Estimates, from a fitted model

Columns: ML-estimated hardness [GPa]; ML-estimated atomic volume [Å³]
Fm-3m Hf0.7V0.3C: 30.9, 11.6
K3GaO4: 2.04, 17.5
Ba2ZnMoP4: 4.85, 25
EuGd0.97Sm0.03CuS3: 2.18, 22
Pd0.96P0.01Pt0.01Bi1.02Ag0.03Se0.94S0.02: 2.75, 22
Ta5Pt2: 9.0, 17.1
Hf0.782Zr0.138S: 6.9, 17.9
HfPt2B: 8.2, 14.0
Pnma AgInS3Sr: 1.80, 23
Ir3B: 11.2, 12.3
YNiP4: 8.7, 16.7
ScRh3B0.1C0.9: 5.0, 13.2
RbZn: 0.51, 43
Co0.9216Rh0.0384Fe0.015Ni0.029SbS0.996: 9.4, 17.1
In2Hf2O7: 13.3, 12.2
NaInGe: 1.97, 25
Eu3Ho2Cd4Sn5: 2.18, 27
YMoTe4: 1.98, 28
Zr1.7Ni2Ge1.3: 8.7, 15.3
NiCo3Ti4O12: 7.4, 10.3
Nb0.97Rh0.03: 1.48, 17.9
MnZnCu2: 2.53, 13.2
BaIn2SnSe6: 2.44, 29
Sm6Gd2SO11: 6.7, 15.9